Machine-learning estimates, not calculations

Formula & Method & Remark & Work of separation [J/m^2] \\
\hline
PbTiO3(110) (Pm-3m) on a MoO3(100) (Pnma) substrate & surrogate r²SCAN+rVV10 & - & 0.5 \\
TlF(100) (Pbcm) on a Si(110) (Fd-3m) substrate & surrogate r²SCAN+rVV10 & - & 0.4 \\
WC(10-11) (P-6m2) on a NbIr(101) (P4/mmm) substrate & surrogate r²SCAN+rVV10 & - & 4.5 \\
Fm-3m ThN(100) on Fm-3m CdO(100) & surrogate r²SCAN+rVV10 & this method failed a lab check: work of separation & 2.6 \\
Ta2AlC(0001) (P6_3/mmc) on a PtIn2(110) (Fm-3m) substrate & surrogate r²SCAN+rVV10 & - & 3.6 \\
VB2(10-12) (P6/mmm) on a Ca4Bi2O(001) (I4/mmm) substrate & surrogate r²SCAN+rVV10 & this method failed a lab check: work of separation & 1.5 \\
As(0001) (R-3m) on a TaSb2(10-1) (C2/m) substrate & surrogate r²SCAN+rVV10 & - & 0.4 \\
YSi2(001) (I4_1/amd) on a ThRh3(110) (Pm-3m) substrate & surrogate r²SCAN+rVV10 & - & 4.8 \\
ZnCr2O4(100) (Fd-3m) on a ZnSnAs2(100) (I-42d) substrate & surrogate r²SCAN+rVV10 & - & 1.7 \\
LaZn5(10-10) (P6/mmm) on a BaWO4(001) (I4_1/a) substrate & surrogate r²SCAN+rVV10 & this method failed a lab check: work of separation & 0.9 \\
P4/mmm TaRu(101) on R-3m Ti8C5(01-12) & surrogate r²SCAN+rVV10 & - & 4 \\
HfSiS(001) (P4/nmm) on a Ti5Si4(001) (P4_12_12) substrate & surrogate r²SCAN+rVV10 & - & 1.4 \\
Pd2B(101) (Pnnm) on a PbTe(110) (Fm-3m) substrate & surrogate r²SCAN+rVV10 & this method failed a lab check: work of separation & 1.2 \\
Ru(10-10) (P6_3/mmc) on a VNi3(001) (I4/mmm) substrate & surrogate r²SCAN+rVV10 & - & 5.8 \\
Pm-3m ScPt3(100) on P-62m SrP(10-10) & surrogate r²SCAN+rVV10 & this method failed a lab check: work of separation & 2.6 \\
Fm-3m NdN(100) on P-43m Cu3NbSe4(100) & surrogate r²SCAN+rVV10 & - & 1.2 \\